Provenance: each value below was estimated by a machine-learned model emulating the named method, and none was calculated or measured. Some random noise has been added.

When Sb<sub>O</sub>–C<sub>Zr</sub> in baddeleyite (ZrO<sub>2</sub>) is treated with ML-estimated HSE06, the binding energy (positive means attraction) for neutral pair from neutral constituents is 2.67 eV.
Using ML-estimated HSE06, we find that the complex binding energy (positive means attraction) for neutral pair from neutral constituents for a nearest-neighbor C<sub>O</sub>–As<sub>Al</sub> pair in θ-Al<sub>2</sub>O<sub>3</sub> (C2/m) is 5.6 eV.
[ML-estimated HSE06] The association energy for neutral defects (energy released on pairing) for the vacancy-Sc pair (V(Ca)–Sc(i)) in cubic CaF2 is about 12.7 eV.
Note on Ni on B's site next to S on As's site in cubic BAs (F-43m): association energy (energy released on pairing) for neutral pair from neutral constituents with ML-estimated HSE06 is 1.8 eV.
The ML-estimated HSE06 functional places the binding energy (positive if they attract) (between neutral defects) for a vacant Si site next to N in an interstitial position in ZrSiO₄ (I4₁/amd) at about 8.3 eV.
The short answer is that the ML-estimated HSE06 binding energy (positive if they attract) (between neutral defects) for a C–Hf defect pair (C_{As}–Hf_{i}) in CuAu-I ordered GaInAs2 (compositionally ordered alloy) is 1.76 eV.
At the ML-estimated HSE06 level, the complex binding energy for neutral pair from neutral constituents (positive if bound) for the C-Ag pair (C_i–Ag_i) in monoclinic HfO2 is 1.87 eV.
Evaluating the complex binding energy (neutral pair from neutral constituents, energy cost of separating the pair) for Y on Sc's site next to interstitial F in cubic Sc2O3 (Ia-3) with ML-estimated HSE06 gives 0.97 eV.
The table lists the ML-estimated HSE06 binding energy (positive if they attract) (between neutral defects) for a defect pair of an interstitial Na atom and a Bi dopant on a Te site in cadmium(II) telluride (CdTe) as 2.0 eV.
At the ML-estimated HSE06 level, the association energy for neutral defects (isolated defects minus complex) for interstitial F next to interstitial Fe in rutile GeO2 (P42/mnm) is 3.8 eV.
